Estimates for ideal, clean interfaces

Pd(001)–ZnGa2O4(001) (spinel structure) interface by ML-predicted r2SCAN+rVV10 (remark: this method failed a lab check: a work of adhesion's change between two substrates) -> work of interfacial separation per unit area 1.45 J/m^2
t-ZrO2(100) on a B1 KF(100) substrate by ML-predicted r2SCAN+rVV10 -> interface separation energy 0.72 J/m^2